Surrogate-model predictions

compound & space group & case & method & remark & result \\
\hline
Hf0.5Zr0.5O2 in hafnia's polar orthorhombic form, with Hf and Zr in alternate (001) planes & - & substitutional Li on the Hf sublattice next to an extra, interstitial N atom & ML-predicted HSE06 & shallow levels aren't counted & ε(+2/+1) − E_V 1.51 eV \\
HfO2 & Pca21 & nearest-neighbor pair of an extra, interstitial Cu atom and Mg replacing a Hf atom & surrogate HSE06 & shallow levels aren't counted & thermodynamic -1/-3 level above the valence band 5.37 eV \\
β-Ga2O3 & - & complex of the Lu_Ga substitutional defect and Na substituting for Ga at nearest-neighbour separation & ML-estimated HSE06 & shallow levels aren't counted & transition level above valence band (-1/-2) 1.43 eV \\
alpha-GaN & - & complex of Zr occupying one Ga site and the Mn-on-Ga substitution at nearest-neighbour separation & ML-predicted HSE06 & shallow levels aren't counted & location of ε(+2/+1) above the valence band edge 0.41 eV \\
germanium & - & nearest-neighbour configuration of substitutional Al on the Ge site and interstitial Be & ML-predicted HSE06 & shallow levels aren't counted & transition level above valence band (+1/-1) 0.66 eV \\